These calculated values have been blurred a little, so none is exact

{"formula": "HfZrO4", "sg": "Pc", "case": "H at an interstitial site with substitutional Sc on the Hf site as its nearest neighbour, an ordered alloy", "xc": "approximate HSE06", "(+1/0) level measured from the valence band maximum [eV]": 0.69}
{"formula": "m-HfO2", "case": "nearest-neighbour pair of La substituting for Hf and Ca at a site normally held by Hf", "xc": "approximate HSE06", "remark": "the host may rearrange around Ca_Hf–La_Hf(0); the host may rearrange around Ca_Hf–La_Hf(-1)", "transition level above valence band (0/-1) [eV]": 1.11}